Rough figures, taken from calculations and perturbed at random

| compound | symmetry | system | theory | remark | result |
|---|---|---|---|---|---|
| monoclinic HfO2 | - | Hf vacancy | approximate HSE06 | v_Hf(+1) can rearrange into a lower defect; the host may rearrange around v_Hf(+1); a lower state of v_Hf(+1) may be missing; the host may rearrange around v_Hf(0) | +1/0 ionization level above the VBM 0.67 eV |
| silicon | - | extra H atom between lattice sites as a nearest neighbour of one Ag atom in place of a host Si atom | approximate HSE06 | - | transition level for 0/-1 relative to the VBM 0.6 eV |
| bulk hexagonal BN | - | V_B vacancy beside carbon in place of one boron atom | approximate HSE06 | v_B can rearrange into a lower defect | stabilization energy of the pair in C_B(+1) + v_B(-1) → C_B–v_B(0) 1.96 eV |
| cubic Y2O3 | Ia-3 | nearest-neighbour pair of substitutional Si on the Y site and N occupying one O site | approximate HSE06 | some electrons of Si_Y(-2) may be the host's own | binding energy (positive if they attract) (Fermi level at the conduction band's bottom) 0.24 eV |
| α-quartz SiO2 | - | As on Si's site next to C on O's site | approximate HSE06 | As_Si–C_O can rearrange into a lower defect; the host may rearrange around As_Si–C_O(+2) | pair binding energy (As_Si(+1) + C_O(+1) → As_Si–C_O(+2)) 1.41 eV |
| zinc-blende GaAs | F-43m | complex of the Mg-on-Ga substitution and a vacancy on the As sublattice at nearest-neighbour separation | approximate HSE06 | v_As can rearrange into a lower defect | binding energy (positive if they attract) (Fermi level at the valence band's top) 1.24 eV |
| monoclinic ZrO2 | - | nearest-neighbor pair of substitutional tantalum on the zirconium sublattice and aluminum replacing a zirconium atom | approximate HSE06 | the host may rearrange around Al_Zr–Ta_Zr(+2) | transition level below conduction band (+2/+1) 4.96 eV |
| 4H-SiC | P63mc | Mg_Si-C_i complex | approximate HSE06 | Mg_Si–C_i can rearrange into a lower defect | energy of the 0/-1 transition below the conduction band bottom 0.76 eV |
| zircon, ZrSiO4 | - | +3 state of the interstitial Co atom | approximate r2SCAN | At the highest saddle the closed shell isn't the lowest electronic state; If the spin changes on the way, to 4 unpaired electrons, the barrier in r2SCAN could be as low as 1.07 eV; If the spin changes on the way, to 4 unpaired electrons, the barrier in HSE06 could be as low as 0.86 eV; If the spin changes on the way, to 2 unpaired electrons, the barrier in r2SCAN in the smaller cell could be as low as 1.23 eV | kinetic barrier to long-range diffusion (along [0 0 1]) 1.99 eV |
| cubic Sc2O3 | Ia-3 | empty O lattice site and one Si atom in place of a host Sc atom on neighbouring sites | approximate HSE06 | - | +3/+2 level, VBM-referenced 3.94 eV |
| La2O3 | P-3m1 | substitutional Si on the La sublattice diffusing with a La vacancy in charge state -2, hexagonal | approximate r2SCAN | The lowest form's or the saddle's largest moves, in the smaller cell and then in HSE06, add up to over 0.8 Å, so HSE06's value is less sure | activation energy for migration (within the (0 0 1) plane) 2.45 eV |
| θ-Al2O3 | C2/m | nearest-neighbour configuration of a vacancy left by a missing O atom and the O vacancy | approximate HSE06 | v_O–v_O(+4) has rearranged away from the named sites; v_O–v_O(+4) may not be converged | pair binding energy for a Fermi level at the valence band's top -0.92 eV |
| monoclinic Ga2O3 | - | substitutional C on the O site directly beside C occupying one O site | approximate HSE06 | - | transition level above valence band (-1/-2) 2.97 eV |
| wurtzite GaN | - | Sc atom occupying a Ga site next to a Ga_i interstitial | approximate HSE06 | the host may rearrange around Sc_Ga–Ga_i(-1) | energy lowering upon pairing, Sc_Ga(0) + Ga_i(+1) + 2 e⁻ → Sc_Ga–Ga_i(-1) 0.56 eV |
| HfZrO4 | Pc | Mg on Hf's site next to interstitial H, an ordered alloy | approximate HSE06 | - | binding energy of the -1 complex 0.57 eV |
| rock-salt TiN | - | vacancy-assisted S on N sites (with V_N) | approximate r2SCAN | - | diffusion barrier (in all three dimensions) 4.04 eV |